Approximate values from a learned model for known or invented materials (not first-principles results)

- Tl$_{2}$Te$_{3}$ (space group C2/m, no. 12): ML-r2SCAN+rVV10 shifted to the HSE06 gap η$_{max}$ of an ideal 0.5 μm thick solar cell (direct transitions only) 19.7 %
- HfSr$_{2}$F$_{8}$ (space group P31c, no. 159): ML-r2SCAN shifted to the HSE06 gap η$_{max}$ of an ideal 0.5 μm thick solar cell (direct transitions only) 0.0 %
- In$_{2}$GdTe$_{3}$Cl$_{3}$ (space group Pmm2, no. 25): ML-r2SCAN+rVV10 shifted to the HSE06 gap η$_{max}$ of an ideal 0.5 μm thick solar cell (direct transitions only) 18.7 %
- HgTi2I6 (space group C2/m): ML-r2SCAN+U+rVV10 shifted to the HSE06 gap η$_{max}$ of an ideal 0.5 μm thick solar cell (direct transitions only) 22.0 %
- SrAs$_{2}$S$_{4}$ (space group P1, no. 1): ML-r2SCAN+rVV10 shifted to the HSE06 gap η$_{max}$ of an ideal 0.5 μm thick solar cell (direct transitions only) 16.9 %
- Li$_{2}$PtS$_{6}$H$_{6}$ (space group P$\bar{3}$, no. 147): ML-r2SCAN+rVV10 shifted to the HSE06 gap η$_{max}$ of an ideal 0.5 μm thick solar cell (direct transitions only) 3.6 %
- Rb2ZnHgBr2F4 (space group C2/c): ML-r2SCAN+rVV10 shifted to the HSE06 gap η$_{max}$ of an ideal 0.5 μm thick solar cell (direct transitions only) 0.7 %
- Ga$_{4}$Li$_{4}$Na$_{3}$HF$_{20}$ (space group C2, no. 5): ML-r2SCAN shifted to the HSE06 gap η$_{max}$ of an ideal 0.5 μm thick solar cell (direct transitions only) 0.0 %